Machine-learning estimates, not calculations

Q: What does ML-estimated r2SCAN+rVV10 give for an IrO2(100)/Cu2SnTe3(010) stack?
A: The ideal work of separation is 1.3 J m⁻².